* amorphous Al₀.₆₇Ti₀.₀₈B₀.₂₅: ML-DFT-r2SCAN (remark: a learned potential made the glass) formation energy -0.03 eV/atom
* amorphous Mg₀.₆₈Zr₀.₂₇Si₀.₀₅O₁.₃₂: ML-r2SCAN+rVV10 (remark: a learned potential made the glass) formation energy -3.17 eV/atom
* amorphous B₀.₄₃Ca₀.₃₅Ti₀.₁₃W₀.₀₉O₁.₅₂₅: ML-r2SCAN+rVV10 (remark: a learned potential made the glass) formation energy -2.93 eV/atom
* amorphous B₀.₆₂Ge₀.₂₂Si₀.₁₆O₁.₆₉: ML-r2SCAN+rVV10 (remark: a learned potential made the glass) formation energy -2.40 eV/atom
* amorphous Si₀.₅₂Sr₀.₃₄Li₀.₁₄O₁.₄₅: ML-r2SCAN+rVV10 (remark: a learned potential made the glass) formation energy -3.10 eV/atom
* amorphous Ti62B22Ni16 oxide: ML-r2SCAN+rVV10 (remark: a learned potential made the glass) formation energy -2.92 eV/atom
* amorphous In₀.₂Si₀.₄₄Te₀.₃₆: ML-r2SCAN+rVV10 (remark: a learned potential made the glass) formation energy 0.00 eV/atom
* amorphous Co₀.₆₂Zr₀.₂₃B₀.₁₅: ML-DFT-r2SCAN (remark: a learned potential made the glass) formation energy -0.12 eV/atom
* amorphous Ge₀.₄₃As₀.₁₂Se₀.₄₅: ML-r2SCAN+rVV10 (remark: a learned potential made the glass) formation energy -0.09 eV/atom
* amorphous Fe₀.₅₄Ni₀.₂₂Si₀.₂₄: ML-DFT-r2SCAN (remark: a learned potential made the glass) formation energy -0.14 eV/atom
* amorphous Si₀.₆₉B₀.₂₇Ca₀.₀₄O₁.₈₂₅: ML-r2SCAN+rVV10 (remark: a learned potential made the glass) formation energy -2.88 eV/atom
* amorphous Zr73Nb27: ML-DFT-r2SCAN (remark: a learned potential made the glass) formation energy 0.16 eV/atom
* amorphous W₀.₇₂Ir₀.₂₃Pt₀.₀₅: ML-DFT-r2SCAN (remark: a learned potential made the glass) formation energy 0.19 eV/atom
* amorphous Si–O (90 at.% Si and 10 at.% O, 2.376 g/cc): ML-r2SCAN+rVV10 (remark: a learned potential made the glass) formation energy -0.15 eV/atom
* amorphous Ga₀.₁₄Se₀.₈₆: ML-r2SCAN+rVV10 (remark: a learned potential made the glass) formation energy -0.13 eV/atom
* amorphous Bi₀.₅₉Si₀.₄₁O₁.₇₀₅: ML-r2SCAN+rVV10 (remark: a learned potential made the glass) formation energy -2.08 eV/atom